Estimates for ideal, clean interfaces

spinel ZnAl2S4(110) with a tetragonal AlInP2(100) [zincblende (110)] overlayer by ML-r2SCAN+rVV10 => work of interfacial separation 0.75 J/m²
C2/m TaAs2(20-1) on P-3m1 PtSe2(0001) by ML-r2SCAN+rVV10 => work of interfacial separation 0.55 J/m²
orthorhombic ScSi(111) with a cubic YH2(111) overlayer by ML-r2SCAN+rVV10 => work of interfacial separation 1.7 J/m²
zircon-type HfSiO4(110) with a hexagonal NbN(10-12) overlayer by ML-r2SCAN+rVV10 (remark: this method failed a lab check: work of separation) => work of interfacial separation 2.22 J/m²